{"formula": "amorphous Ge53Co28Si10B9 oxide", "xc": "ML-r2SCAN+rVV10", "remark": "a learned potential made the glass", "bond length (mean) [Å]": 1.77}